Estimated by a model fitted to DFT

Task: estimate the ML-estimated DFT-HSE06 result for C on N's site next to interstitial N in wurtzite GaN (P63mc).
Answer: binding energy (positive if they attract) (C_N(-1) + N_i(0) → C_N–N_i(-1)) 0.4 eV

Q: What does ML-estimated DFT-HSE06 give for a complex of an Au substitutional and a Sn substitutional (Au_Si–Sn_Si) in diamond cubic silicon (remark: shallow levels aren't counted)?
A: The transition level above valence band (0/-1) is 0.67 eV.

Task: estimate the surrogate DFT-HSE06 result for a complex of Au replacing Si and the O interstitial (Au_Si–O_i) in 3C-silicon carbide (#216) (remark: shallow levels aren't counted).
Answer: transition level above valence band (0/-1) 0.9 eV

Q: What does estimated DFT-r2SCAN give for migration of the Al interstitial in zircon-type ZrSiO4 (1+ charge state)?
A: The migration barrier is 1.2 eV.

Q: What does ML-estimated DFT-HSE06 give for a complex of F replacing Te and Mg replacing Zn (F_Te–Mg_Zn) in zincblende zinc telluride?
A: The binding energy (positive if they attract) (F_Te(+1) + Mg_Zn(0) → F_Te–Mg_Zn(+1)) is 0.53 eV.

Task: estimate the ML-DFT-HSE06 result for diffusion of O-site As via O vacancies in tetragonal strontium titanate (1+ charge state).
Answer: migration barrier 1.46 eV

Task: estimate the ML-DFT-HSE06 result for a complex of As replacing O and Cd replacing Zr (As_O–Cd_Zr) in monoclinic zirconia (#14) (remark: shallow levels aren't counted).
Answer: transition level above valence band (+3/+1) 2.33 eV

Q: What does ML-estimated DFT-HSE06 give for As on Hf's site next to interstitial O in monoclinic HfO2 (P21/c) (remark: shallow levels aren't counted)?
A: The transition level above valence band (+2/+1) is 0.81 eV.

Q: What does estimated DFT-HSE06 give for a complex of Ca replacing La and Cd replacing La (Ca_La–Cd_La) in hexagonal lanthanum oxide (#164) (remark: shallow levels aren't counted)?
A: The transition level above valence band (+1/0) is 0.62 eV.

Task: estimate the ML-estimated DFT-HSE06 result for a complex of F replacing O and Ga replacing O (F_O–Ga_O) in wurtzite zinc oxide.
Answer: binding energy (positive if they attract) (F_O(+1) + Ga_O(+3) → F_O–Ga_O(+4)) -0.98 eV

Task: estimate the ML-predicted DFT-HSE06 result for diffusion of C-site Sc via C vacancies in diamond-cubic carbon (3+ charge state).
Answer: migration barrier 7.51 eV

Task: estimate the ML-predicted DFT-HSE06 result for C on Si's site next to Ga on N's site in beta-Si3N4 (P63/m).
Answer: binding energy (positive if they attract) (C_Si(0) + Ga_N(0) → C_Si–Ga_N(0)) 2.67 eV

Q: What does ML-predicted DFT-HSE06 give for a complex of Cu replacing Al and the Al self-interstitial (Cu_Al–Al_i) in alpha-alumina?
A: The binding energy (positive if they attract) (Cu_Al(0) + Al_i(+3) → Cu_Al–Al_i(+3)) is 1.21 eV.

Task: estimate the ML-predicted DFT-r2SCAN result for migration of the B interstitial in α-quartz germanium dioxide (3+ charge state).
Answer: migration barrier 0.79 eV

Q: What does estimated DFT-HSE06 give for a complex of I replacing Te and the C interstitial (I_Te–C_i) in sphalerite-type cadmium telluride?
A: The binding energy (positive if they attract) (Fermi level at the conduction band's bottom) is 0.32 eV.

Task: estimate the surrogate DFT-HSE06 result for a complex of La replacing Hf and the Mn interstitial (La_Hf–Mn_i) in HZO (#7) (an ordered alloy).
Answer: binding energy (positive if they attract) (La_Hf(-1) + Mn_i(-1) → La_Hf–Mn_i(-2)) 0.14 eV